Approximate values from a learned model for real and hypothetical materials (not calculations)

| crystal | method | remark | formation energy [eV/atom] |
|---|---|---|---|
| a-Si–Al–Sc–Ti–O (18.4 at.% Si, 7.4 at.% Al, 5.3 at.% Sc, 4.3 at.% Ti and 64.5 at.% O) | ML-r²SCAN | a learned potential made the glass | -3.08 |
| a-Sr–Mg–Ta–O (21.9 at.% Sr, 17.8 at.% Mg, 5.9 at.% Ta and 54.4 at.% O) | ML-r²SCAN | a learned potential made the glass | -2.93 |
| a-InSiSbTeSe (atomic ratio In:Si:Sb:Te:Se = 13:8:18:24:37) | ML-r²SCAN+D3 | a learned potential made the glass | -0.29 |
| a-GeTeSeS (atomic ratio Ge:Te:Se:S = 18:47:28:7) | ML-r²SCAN+D3 | a learned potential made the glass | -0.02 |
| a-TeSe (atomic ratio Te:Se = 62:38) | ML-r²SCAN+D3 | a learned potential made the glass | 0.09 |
| a-Al–Y–Ge–O (22.4 at.% Al, 13.8 at.% Y, 3.1 at.% Ge and 60.6 at.% O) | ML-r²SCAN | a learned potential made the glass | -3.27 |
| amorphous Sb29Te71 | ML-r²SCAN+D3 | a learned potential made the glass | 0.02 |
| a-GeSiTeS (atomic ratio Ge:Si:Te:S = 41:17:17:25) | ML-r²SCAN+D3 | a learned potential made the glass | -0.07 |
| a-Si–Al–La–O (14.8 at.% Si, 14.8 at.% Al, 7.4 at.% La and 63 at.% O) | ML-r²SCAN | a learned potential made the glass | -3.18 |
| a-Si–Ta–Al–Y–O–N (15 at.% Si, 12.9 at.% Ta, 4.4 at.% Al, 1.7 at.% Y, 54.7 at.% O and 11.2 at.% N) | ML-r²SCAN | a learned potential made the glass | -2.62 |
| amorphous Si82Ta13Al5 oxynitride with 11% N | ML-r²SCAN | a learned potential made the glass | -2.66 |
| a-Y–La–Al–Si–O (15.9 at.% Y, 13.1 at.% La, 9.1 at.% Al, 1.6 at.% Si and 60.3 at.% O) | ML-r²SCAN | a learned potential made the glass | -3.47 |
| a-SiSbTeSe (atomic ratio Si:Sb:Te:Se = 13:6:59:22) | ML-r²SCAN+D3 | a learned potential made the glass | -0.03 |
| a-Si–Al–Y–O–N (20.4 at.% Si, 14.8 at.% Al, 1.9 at.% Y, 57.3 at.% O and 5.7 at.% N) | ML-r²SCAN | a learned potential made the glass | -2.83 |
| a-GeAsSbSe (atomic ratio Ge:As:Sb:Se = 22:8:10:60) | ML-r²SCAN+D3 | a learned potential made the glass | -0.14 |
| amorphous As55Se45 | ML-r²SCAN+D3 | a learned potential made the glass | 0.02 |